ML estimates for possibly hypothetical materials (not first-principles results).

At the ML model of a dielectric-dependent hybrid+SOC level, the LaGaxSc1−xO3 (x = 0.25)/BiScO3 heterojunction on a (001) PbZr0.5Ti0.5O3 substrate (remark: this method failed a lab check) shows a band offset VBM(LaGa0.25Sc0.75O3) − VBM(BiScO3) of -0.9 eV. According to an ML model of a dielectric-dependent hybrid+SOC, the β-Al0.25In0.25Ga1.5O3/β-(AlxIn1−x)2O3 (x = 0.75) heterojunction on a (010) β-In0.5Ga1.5O3 substrate (remark: this method failed a lab check) has a band offset VBM(β-Al0.25In0.25Ga1.5O3) − VBM(β-Al1.5In0.5O3) of 0.3 eV. At the ML model of a dielectric-dependent hybrid+SOC level, the NaxAg1−xNbO3 (x = 0.5)/BaxPb1−xHfO3 (x = 0.5) heterojunction on a (001) SrTiO3 substrate (remark: this method failed a lab check) shows a band offset VBM(Na0.5Ag0.5NbO3) − VBM(Ba0.5Pb0.5HfO3) of 0.1 eV. According to an ML model of a dielectric-dependent hybrid+SOC, the SrSnxTi1−xO3 (x = 0.25)/KTaO3 heterojunction on a (001) KNbO3 substrate (remark: this method failed a lab check) has a band offset VBM(SrSn0.25Ti0.75O3) − VBM(KTaO3) of 0.2 eV.